Estimates, from a fitted model

ML-estimated bulk modulus [GPa]
Fe0.4Co0.6 180
AgNdSiSe$_{4}$ 45.5
ordered Cs$_{0.4}$Li$_{0.6}$I$_{0.1}$Cl$_{0.9}$ 19.5
TaH4I4O6F 20.2
MgH 43.4
AgSe$_{2}$ 56
NiCaAsF 78
AgFeMgF$_{6}$ 70
SrN0.85W0.15 68
Bi$_{4}$HgO$_{7}$ 54
FeZnGdO$_{4}$ 155
Ta$_{0.52}$W$_{0.48}$Si 226
Fe$_{2}$CsBr$_{5}$ 15.0
CaCrSe4 43.5
OsC$_{2}$ (Pnnm, No. 58) 378
TeH$_{4}$S$_{5}$ 12.2
As$_{4}$H$_{4}$IPO$_{6}$ 19.0
Co2O3 236
Zr$_{2.86}$N$_{3.43}$O$_{0.57}$ 221
Hf$_{2}$Eu$_{2}$O$_{7}$ (Fm$\bar{3}$m, No. 225) 182
Pt$_{4}$Sc 225
NaCuPdF5 42.2
Ir$_{23}$B$_{6}$ 353
AlMn$_{2}$N (P6$_{3}$/mmc, No. 194) 139
MgH$_{2}$SeO$_{5}$ 47.9
SrC$_{0.9}$Si$_{0.1}$O$_{3}$ 63
RuNiAl 195
RbB$_{6}$ 132
Ir$_{2}$Co$_{2}$O$_{7}$ 229
ErCuBi 72
LuTlS$_{2}$ 52
Ni$_{2}$B$_{3}$ (Cmcm, No. 63) 244